At the ML-r2SCAN+U level, Ba₂Zn₂Ga₂Cr₇Si₂O₂₂ (P3̄m1) (at 300 kelvin) shows a κ_lat without phonon-isotope scattering of 6.0 W m-1 K-1. According to ML-r2SCAN, Pb₂O₃ (lead oxide) (I4₁md) has an isotropic average of the lattice thermal conductivity tensor at 300 K without isotopic disorder (phonon Boltzmann equation, r2SCAN meta-GGA) of 2.14 W m-1 K-1. At the ML-r2SCAN+U level, ZnTe₂O₅ (Pbcn) (at 300 kelvin) shows a κ_lat without phonon-isotope scattering of 1.72 W m-1 K-1. According to ML-r2SCAN, NaCaBeZn₂P₃ (P1̄) (temperature: 300) has an isotropic average of the lattice thermal conductivity tensor at 300 K without isotopic disorder (phonon Boltzmann equation, r2SCAN meta-GGA) of 2.94 W m-1 K-1. According to ML-r2SCAN+rVV10, PdIn₃₁Te₁₆Se₃₂ (P3̄1m) (at 300 kelvin) has a κ_lat without phonon-isotope scattering of 0.90 W m-1 K-1. At the ML-r2SCAN level, RbIF₆ (R3̄) (at 300 kelvin) shows a κ_lat without phonon-isotope scattering of 0.70 W m-1 K-1. At the ML-r2SCAN level, HfSnGe₂O₇ (C2) (at 300 kelvin) shows a κ_lat without phonon-isotope scattering of 1.47 W m-1 K-1. At the ML-r2SCAN+rVV10 level, CaAgTaS4 (Cmcm) (at 300 K) shows a κ_lat without phonon-isotope scattering of 0.88 W m-1 K-1. At the ML-r2SCAN level, CaCO₃ (P2₁/c) (at 300 kelvin) shows a κ_lat without phonon-isotope scattering of 2.70 W m-1 K-1. At the ML-r2SCAN+U level, ZnCoAlO₄ (zinc cobalt aluminum oxide) (P4₁22) (at 300 kelvin) shows a κ_lat without phonon-isotope scattering of 35 W m-1 K-1. According to ML-r2SCAN, MgZnHgF₆ (magnesium zinc mercury fluoride) (P3̄1c) (at 300 kelvin) has a κ_lat without phonon-isotope scattering of 2.62 W m-1 K-1. According to ML-r2SCAN, Mg₂AuAlTe₄ (magnesium gold aluminum telluride) (I4̄2m) (temperature: 300) has an isotropic average of the lattice thermal conductivity tensor at 300 K without isotopic disorder (phonon Boltzmann equation, r2SCAN meta-GGA) of 0.88 W m-1 K-1. At the ML-r2SCAN level, SnZr₂PtO₈ (tin zirconium platinum oxide) (P1̄) (temperature: 300) shows an isotropic average of the lattice thermal conductivity tensor at 300 K without isotopic disorder (phonon Boltzmann equation, r2SCAN meta-GGA) of 15.9 W m-1 K-1. According to ML-r2SCAN, RbMnIO₆ (P312) has an isotropic average of the lattice thermal conductivity tensor at 300 K without isotopic disorder (phonon Boltzmann equation, r2SCAN meta-GGA) of 6.3 W m-1 K-1. At the ML-r2SCAN+U level, Ti3SnPO9 (C2/c) (at 300 K) shows a κ_lat without phonon-isotope scattering of 2.55 W m-1 K-1. According to ML-r2SCAN, ordered Sn₀.₅Ge₀.₅Se₀.₁₂₅S₀.₈₇₅ (Pm) (temperature: 300) has an isotropic average of the lattice thermal conductivity tensor at 300 K without isotopic disorder (phonon Boltzmann equation, r2SCAN meta-GGA) of 2.02 W m-1 K-1.